Estimates for ideal, clean interfaces

Formula; Functional; Work of separation [J/m²]
LiPb(10-11) covered by SrPd5(11-21); ML-r²SCAN+rVV10; 2.22